CuGa2 (P63/mmc), (0001) surface
functional: ML-DFT (r2SCAN)
γ$_{surf}$: 0.80 J/m^2

Nb$_{2}$S (Pnma), (201) surface plane
functional: ML-r2SCAN+rVV10
γ$_{surf}$: 1.92 J/m^2

NiSnF$_{4}$ (P$\bar{1}$), ($\bar{1}$13) surface plane
functional: ML-DFT (r2SCAN)
γ$_{surf}$: 0.35 J/m^2

C$_{6}$H$_{14}$N$_{8}$NiO$_{2}$ (P2$_{1}$/c), (111) surface plane
functional: ML-DFT (r2SCAN)
γ$_{surf}$: 0.16 J/m^2